Neural-network predictions (not first-principles results):

Calculations on hafnium gold tin nitride (Hf4AuSnN2) (#187) with ML-r²SCAN, from the Fermi surface yield an average plasma frequency of 4.03 eV.
With ML-r2SCAN meta-GGA, we obtain for intermetallic Mn2Co4Ga (#99) a ħω_p of 4.09 eV.
With ML-r2SCAN meta-GGA, we obtain for intermetallic Ba2Rh2In3 (#12) a ħω_p of 3.16 eV.
With ML-r2SCAN meta-GGA, we obtain for Ti3ZnNb (Pm-3m) a ħω_p of 3.48 eV.
Calculations on VFeGa (Cmcm) with ML-r2SCAN meta-GGA yield a ħω_p of 3.05 eV.
With ML-r2SCAN meta-GGA, we obtain for scandium hafnium tantalum germanide (ScHf6TaGe16) (#1) a ħω_p of 3.69 eV.
Calculations on Ni2GaMn2Zr3Ge2 (#2) with ML-r²SCAN, from the Fermi surface yield an average plasma frequency of 1.66 eV.
With ML-r2SCAN meta-GGA, we obtain for Sr2AgZn4Al3 (P-4m2) a ħω_p of 5.24 eV.
Calculations on intermetallic V6PdGa (#200) with ML-r2SCAN meta-GGA yield a ħω_p of 2.22 eV.
With ML-r²SCAN+rVV10, we obtain for strontium yttrium telluride (SrY4Te5) (#139) a ħω_p of 4.15 eV.
Calculations on ZrMn5Al7 (Cm) with ML-r2SCAN meta-GGA yield a ħω_p of 1.62 eV.
With ML-r2SCAN meta-GGA, we obtain for Y2Zn14SiPd3 (#225) a r2SCAN plasma frequency of 3.34 eV.